Machine-learning estimates (not simulated directly)

Tl(0001) on LiF(110) (rock salt structure) was studied in ML-r2SCAN+rVV10 (remark: this method failed a lab check), where its interfacial cleavage energy equals 0.33 J m⁻².

Within ML-r2SCAN+rVV10, Ag(001) on ZnAl2O4(001) (spinel structure) (remark: this method failed a lab check) is found to have an interfacial cleavage energy of 0.75 J m⁻².

the interface between CoAl(110) and corundum-type In₂O₃(0001) was studied in ML-r2SCAN+rVV10 (remark: this method failed a lab check), where its interfacial cleavage energy equals 1.54 J m⁻².

Within ML-r2SCAN+rVV10, the interface between Cu(111) and Ca-terminated CaSnO₃(010) (remark: this method failed a lab check) is found to have an interfacial cleavage energy of 0.94 J m⁻².

TiAl(101) on Li2CO3(001) (zabuyelite structure) was studied in ML-r2SCAN+rVV10 (remark: this method failed a lab check), where its interfacial cleavage energy equals 0.47 J m⁻².

Within ML-r2SCAN+rVV10, the interface between Ir(001) and Mg-terminated KMgF₃(001) (remark: this method failed a lab check) is found to have an interfacial cleavage energy of 0.61 J m⁻².

the interface between TiN(001) and TiAl-terminated Ti₃AlC(001) was studied in ML-r2SCAN+rVV10 (remark: this method failed a lab check), where its interfacial cleavage energy equals 2.07 J m⁻².

Within ML-r2SCAN+rVV10, the interface between Ag(001) and SrMoO₄(001) (remark: this method failed a lab check) is found to have an interfacial cleavage energy of 0.52 J m⁻².

Within ML-r2SCAN+rVV10, the interface between Cr(110) and NiGe(111) (remark: this method failed a lab check) is found to have an interfacial cleavage energy of 3.51 J m⁻².

Within ML-r2SCAN+rVV10, the interface between Sb(0001) and Li₃PO₄(110) (remark: this method failed a lab check) is found to have an interfacial cleavage energy of 0.21 J m⁻².

the interface between Au(001) and LaAlO₃(101̄0) was studied in ML-r2SCAN+rVV10 (remark: this method failed a lab check), where its interfacial cleavage energy equals 0.82 J m⁻².

Within ML-r2SCAN+rVV10, the interface between Pd(111) and Ni₂Si(210) (remark: this method failed a lab check) is found to have an interfacial cleavage energy of 3.98 J m⁻².